tetragonal SrB<sub>2</sub>C<sub>2</sub> (I4/mcm)
functional: ML-r2SCAN meta-GGA
gap slope with pressure: -5 meV/GPa

trigonal NaGaMo<sub>2</sub>O<sub>8</sub> (P-3m1)
functional: ML-r2SCAN meta-GGA
hole mass (along c): 5.7 m_e

La3IrPd (P-1)
functional: ML-r2SCAN meta-GGA
permittivity at 633 nm (ε2): 14.9

trigonal LaAgIn<sub>3</sub> (P-31m)
functional: ML-r2SCAN meta-GGA
states at Fermi level: 0.336 per eV per atom

orthorhombic RbKPt<sub>2</sub>O<sub>4</sub> (Amm2), 300 K
functional: ML-r2SCAN meta-GGA
lattice thermal conductivity in 100 nm grains: 2.52 W/(m K)

tetragonal Mg<sub>2</sub>InI<sub>5</sub> (I4/mcm)
functional: ML-r2SCAN and r2SCAN+rVV10
highest polar longitudinal frequency: 269 cm-1

monoclinic Mg<sub>3</sub>Zn<sub>2</sub>As<sub>4</sub> (C2/m)
functional: ML-r2SCAN+rVV10
Debye temperature: 297 K

weberite-type La<sub>3</sub>NbO<sub>7</sub> (Pnma), 300 K
functional: ML-r2SCAN meta-GGA
lattice thermal diffusivity: 0.78 mm²/s

tetragonal YSc(PO<sub>4</sub>)<sub>2</sub> (I-4m2)
functional: ML-r2SCAN meta-GGA
largest shear d: 2.84 pC/N

Ac3Mg7Ga5P6 (Cmmm)
functional: ML-DFT (PBEsol)
volume: 21.4 Å³/atom

La6NBi2 (Fm-3m)
functional: ML-r2SCAN+rVV10
reflectance (633 nm): 42.5 %

monoclinic La<sub>2</sub>CoGa<sub>2</sub> (C2/m)
functional: ML-r2SCAN meta-GGA
volume: 23.4 Å³/atom

Fd-3m ZnAl<sub>2</sub>O<sub>4</sub>(110)/P2<sub>1</sub> HfZrO<sub>4</sub>(001) [ferroelectric hafnia (100)] stack
functional: ML-r2SCAN+rVV10
shortest distance across: 1.84 Å

La4Hf3MgTiV3 (Pmm2)
functional: ML-r2SCAN meta-GGA
lowest plasmon: 12.6 eV

Ta2Nb3In5Se5S15 (P1)
functional: ML-r2SCAN+rVV10 and r2SCAN
electron polaron binding: 34 meV

amorphous Mo63Te37 oxide
functional: ML-r2SCAN+rVV10
remark: a learned potential made the glass
mean coordination of the cations: 4.80